Estimated by a model fitted to DFT

[ML-estimated r²SCAN+rVV10] CuInTe2(110) deposited on Bi2Te2Se(0001): W_sep = 0.2 J/m2